cubic CdSe (110)/Ru (0001) junction by ML-r²SCAN+rVV10 (remark: this method failed a lab check) → ideal work of separation (W_sep) 2.03 J/m²
BaZrO3 (110)/As2Te3 (100) junction by ML-r²SCAN+rVV10 (remark: this method failed a lab check) → ideal work of separation (W_sep) 0.33 J/m²
In2O3 (110)/LaP (100) junction by ML-r²SCAN+rVV10 (remark: this method failed a lab check) → ideal work of separation (W_sep) 1.55 J/m²
fcc Co (111)/PbF2 (110) junction by ML-r²SCAN+rVV10 (remark: this method failed a lab check) → ideal work of separation (W_sep) 0.73 J/m²
P6/mmm YSi2(10-11) on Pnma IrGe(101) by ML-r²SCAN+rVV10 (remark: this method failed a lab check) → ideal work of separation (W_sep) 2.74 J/m²
RbErO2 (0001)/ZnSnF6 (11-20) junction by ML-r²SCAN+rVV10 (remark: this method failed a lab check) → ideal work of separation (W_sep) 0.55 J/m²
P21/c SrNb2O6(010) on P21/c TaON(11-1) by ML-r²SCAN+rVV10 (remark: this method failed a lab check) → ideal work of separation (W_sep) 1.73 J/m²
KCl (100)/InP (110) junction by ML-r²SCAN+rVV10 (remark: this method failed a lab check) → ideal work of separation (W_sep) 0.26 J/m²
La2O2Se (0001)/hexagonal BN (0001) junction by ML-r²SCAN+rVV10 (remark: this method failed a lab check) → ideal work of separation (W_sep) 0.37 J/m²
P3m1 CuScS2(11-20) on Fm-3m LiCl(100) by ML-r²SCAN+rVV10 (remark: this method failed a lab check) → ideal work of separation (W_sep) 0.41 J/m²
P-421c Pd4S(100) on Pnma PtSi(101) by ML-r²SCAN+rVV10 (remark: this method failed a lab check) → ideal work of separation (W_sep) 3.59 J/m²
Fm-3m Rh2P(110) on P-31m Ta2N(0001) by ML-r²SCAN+rVV10 (remark: this method failed a lab check) → ideal work of separation (W_sep) 4.98 J/m²